Estimates, from a fitted model

Columns: ML-estimated ε_∞; ML-estimated elastic modulus [GPa]; ML-estimated band gap [eV]
Ga₂In₃P₅ | 9.2 100 1.8
CoH2SO4 | 2.85 58 4.0
Ag₂F₄Mg | 2.49 55 4.1
Al₂Li₂O₆Si | 2.56 160 7.8
Te5Sb2 (C2/c) | 28.5 34 0.53
triclinic Al₄O₉Sr₃ (No. 2) | 2.71 110 5.8
K₄.₈Na₀.₂FeO₄ | 3.01 38 2.3
TiSO4 | 3.49 74 3.0